Approximate values from a learned model:

Ba3CuPb3 (C2/m, No. 12); ML-r2SCAN meta-GGA; RMS Fermi velocity: 3.52 ×10⁵ m/s
LiZr2N (R3m); ML-r2SCAN meta-GGA; RMS Fermi velocity: 3.47 ×10⁵ m/s
YPdGe2 (Immm, No. 71); ML-r2SCAN meta-GGA; RMS Fermi velocity: 5.54 ×10⁵ m/s
AgNiIr3 (Cmmm, No. 65); ML-r2SCAN meta-GGA; RMS Fermi velocity: 3.64 ×10⁵ m/s
Bi4PtTe3 (P-6m2, No. 187); ML-r2SCAN+rVV10; RMS Fermi velocity: 5.04 ×10⁵ m/s
ThTi2Cu4Ga4 (Immm, No. 71); ML-r2SCAN meta-GGA; RMS Fermi velocity: 3.27 ×10⁵ m/s
RhAlP (Fdd2, No. 43); ML-r2SCAN meta-GGA; RMS Fermi velocity: 4.03 ×10⁵ m/s
Sr4Ni5Sn6Pd5Pt8 (P3m1, No. 156); ML-r2SCAN meta-GGA; RMS Fermi velocity: 3.52 ×10⁵ m/s